Estimated by a model fitted to DFT

ML-predicted r2SCAN+rVV10 run on film of Ta2C(01-11) on IrSi(011) finished: interface separation energy = 3.62 J/m^2
ML-predicted r2SCAN+rVV10 run on film of AgCl(110) on WO3(001) finished: interface separation energy = 0.42 J/m^2
ML-predicted r2SCAN+rVV10 run on Immm V3B4(110) on C2/m BiS2(10-1) (remark: this method failed a lab check: work of separation) finished: interface separation energy = 2.25 J/m^2
ML-predicted r2SCAN+rVV10 run on film of CuAl(001) on LaS(100) finished: interface separation energy = 1.67 J/m^2
ML-predicted r2SCAN+rVV10 run on film of CdCl2(0001) on K2HgO2(001) finished: interface separation energy = 0.19 J/m^2
ML-predicted r2SCAN+rVV10 run on Pt3Sn(111) on WO3(010) (monoclinic tungsten trioxide structure) (remark: this method failed a lab check: a work of adhesion's change between two substrates) finished: work of interfacial separation per unit area = 0.56 J/m^2
ML-predicted r2SCAN+rVV10 run on film of SrSe(100) on NaBr(100) finished: interface separation energy = 0.25 J/m^2
ML-predicted r2SCAN+rVV10 run on film of hexagonal NbN(10-11) on Nb2AlC(0001) finished: interface separation energy = 4.53 J/m^2
ML-predicted r2SCAN+rVV10 run on film of NiB(010) on SnWO4(010) (remark: this method failed a lab check: work of separation) finished: interface separation energy = 0.66 J/m^2
ML-predicted r2SCAN+rVV10 run on Ru(0001)/B-terminated MgB2(0001) (remark: this method has passed no lab check, and failed one on pairs that react) finished: work of interfacial separation per unit area = 5.67 J/m^2
ML-predicted r2SCAN+rVV10 run on film of RhTe(10-10) on SrHfO3(001) (remark: this method failed a lab check: work of separation) finished: interface separation energy = 0.64 J/m^2
ML-predicted r2SCAN+rVV10 run on film of Nb3B4(001) on Ta2B(101) finished: interface separation energy = 5.03 J/m^2
ML-predicted r2SCAN+rVV10 run on P63/mmc NiSb(0001) on R-3 MgTiO3(0001) (remark: this method failed a lab check: work of separation) finished: interface separation energy = 1.3 J/m^2
ML-predicted r2SCAN+rVV10 run on Ru(0001) on TiSi-ended Ti5Si3(0001) (Mn5Si3 structure) (remark: this method has passed no lab check, and failed one on pairs that react) finished: work of interfacial separation per unit area = 5.32 J/m^2
ML-predicted r2SCAN+rVV10 run on P63/mmc Ti(0001) on Fm-3m BaTe(100) (remark: this method failed a lab check: work of separation) finished: interface separation energy = 1.23 J/m^2
ML-predicted r2SCAN+rVV10 run on film of MgTiO3(01-12) on tetragonal HfO2(100) finished: interface separation energy = 2.07 J/m^2
ML-predicted r2SCAN+rVV10 run on P-421c Pd4Se(100) on Pmmn Cu3Al(100) finished: interface separation energy = 3.6 J/m^2
ML-predicted r2SCAN+rVV10 run on P63/mmc NiSb(0001) on Cccm SrGa2Te4(010) (remark: this method failed a lab check: work of separation) finished: interface separation energy = 0.99 J/m^2
ML-predicted r2SCAN+rVV10 run on film of LaRh2(100) on Cu3NbSe4(110) (remark: this method failed a lab check: work of separation) finished: interface separation energy = 2.04 J/m^2
ML-predicted r2SCAN+rVV10 run on Fddd TiGe2(111) on P63/mmc MoSe2(0001) (remark: this method failed a lab check: work of separation) finished: interface separation energy = 0.37 J/m^2
ML-predicted r2SCAN+rVV10 run on Cmcm VB(010) on Pnma CaTiO3(100) (remark: this method failed a lab check: work of separation) finished: interface separation energy = 2.78 J/m^2
ML-predicted r2SCAN+rVV10 run on Ru(0001)/Ta3N5(110) (remark: this method failed its lab check) finished: work of interfacial separation per unit area = 2.31 J/m^2
ML-predicted r2SCAN+rVV10 run on P63/mmc Hf(0001) on Pnma TiSi(001) finished: interface separation energy = 3.47 J/m^2
ML-predicted r2SCAN+rVV10 run on film of hexagonal C(0001) on Cr2AlC(10-10) finished: interface separation energy = 0.3 J/m^2
ML-predicted r2SCAN+rVV10 run on Pmc21 AlGaN2(010) [wurtzite (10-10)] on R-3 Y6WO12(01-12) finished: interface separation energy = 1.62 J/m^2
ML-predicted r2SCAN+rVV10 run on film of TaAs(001) on HfSiO4(101) (remark: this method failed a lab check: work of separation) finished: interface separation energy = 1.77 J/m^2
ML-predicted r2SCAN+rVV10 run on film of Fe2B(211) on Co2B(211) finished: interface separation energy = 5.17 J/m^2
ML-predicted r2SCAN+rVV10 run on Ag(111) on CdF2(110) (fluorite structure) (remark: this method failed a lab check: a work of adhesion's change between two substrates) finished: work of interfacial separation per unit area = 0.91 J/m^2
ML-predicted r2SCAN+rVV10 run on film of SrMg(100) on Li(111) finished: interface separation energy = 1.23 J/m^2
ML-predicted r2SCAN+rVV10 run on film of TaSb2(20-1) on Co2Si(100) finished: interface separation energy = 3.3 J/m^2
ML-predicted r2SCAN+rVV10 run on film of 1T'-MoTe2(001) on LaSeF(10-12) (remark: this method failed a lab check: work of separation) finished: interface separation energy = 0.44 J/m^2
ML-predicted r2SCAN+rVV10 run on film of V3B2(100) on Li3TaO4(001) (remark: this method failed a lab check: work of separation) finished: interface separation energy = 2.33 J/m^2